Surrogate-model predictions for known or invented materials:

ML-r2SCAN meta-GGA predicts that Ta4GeSi7 (C2) has a shear modulus of 150 GPa.
ML-r2SCAN meta-GGA gives a (010)-oriented surface of Sc4N2Se3 (C2/m) a VBM depth below vacuum of 4.99 eV.